Machine-learning estimates, not calculations

bixbyite In2O3, complex of substitutional hafnium on the indium sublattice and tantalum in place of one indium atom
functional: ML-estimated HSE06
binding energy when E_F lies at mid-gap: -0.58 eV

wurtzite GaN, substitutional Cu on the Ga site paired with the Cd_Ga substitutional defect at nearest-neighbour distance
functional: estimated HSE06
binding energy of the -2 complex: -0.24 eV

wurtzite AlN, substitutional As on the N site and Hf occupying one Al site on neighbouring sites
functional: ML-estimated HSE06
binding energy (positive if they attract) (As_N(0) + Hf_Al(+1) → As_N–Hf_Al(+1)): 0.06 eV

anatase (TiO2), C on O's site next to a vacancy of O
functional: estimated HSE06
pair binding energy at total charge +3: 0.16 eV

rock-salt MgO, interstitial H paired with substitutional Cu on the Mg site at nearest-neighbour distance
functional: surrogate HSE06
binding energy at E_F = the valence band's top: -0.13 eV

zinc-blende AlAs in F-43m, Al at a site normally held by As as a nearest neighbour of Br occupying one As site
functional: estimated HSE06
neutral binding energy: 1.79 eV

C in Fd-3m, one N atom in an interstitial position directly beside an extra H atom between lattice sites
functional: ML-estimated HSE06
energy released by the reaction H_i(0) + N_i(0) → H_i–N_i(0): 3.65 eV

Si-I, Sn-on-Si substitution paired with interstitial K at nearest-neighbour distance
functional: ML-HSE06
binding energy (positive if they attract) (Fermi level at the valence band's top): 0.1 eV

2H-WSe2 in P63/mmc, nearest-neighbour pair of the Be_W substitutional defect and the Ti_W substitutional defect
functional: ML-HSE06
pair binding energy at total charge -3: -0.52 eV

monoclinic HfO2, Mg_Hf-Co_i pair
functional: ML-predicted HSE06
binding energy (positive if they attract) (Mg_Hf(-2) + Co_i(+2) → Mg_Hf–Co_i(0)): 1.8 eV

wurtzite ZnO, Cu at an interstitial site and the Sn_Zn substitutional defect side by side
functional: surrogate HSE06
binding energy in the neutral charge state: 0.2 eV

alpha-aluminum oxide, defect pair of vanadium in an interstitial position and a La substitutional on Al
functional: surrogate HSE06 hybrid DFT
binding energy (positive if bound) for neutral pair from neutral constituents: 0.55 eV